Surrogate-model predictions

crystal  method  remark  separation work [J/m2]
monoclinic LaNbO4(010) covered by tetragonal Co2B(110)  surrogate r2SCAN+rVV10  this method failed a lab check: work of separation  1.5
cubic AuZn(100) covered by α-Co2Si(100)  surrogate r2SCAN+rVV10  -  3.7